orthorhombic sodium monophosphide (P2$_1$2$_1$2$_1$), carbon substitutional on phosphorus by ML-hybrid DFT (HSE06) (remark: further charges may be stable) => (+1/0) donor level above the valence band 0.40 eV
orthorhombic InCa$_2$PN$_4$ (Pmn2$_1$), carbon substitutional on nitrogen by ML-r²SCAN with HSE06 band edges (remark: further charges may be stable) => (+1/0) donor level above the valence band 0.59 eV
CdInSeP (I212121), Sc on In's site by ML-r²SCAN+rVV10 with HSE06 band edges (remark: further charges may be stable) => (+1/0) donor level above the valence band 0.01 eV
monoclinic Bi$_2$SeS$_2$ (P2$_1$/c), selenium-on-bismuth antisite by ML-hybrid DFT (HSE06) (remark: further charges may be stable) => (+1/0) donor level above the valence band 0.93 eV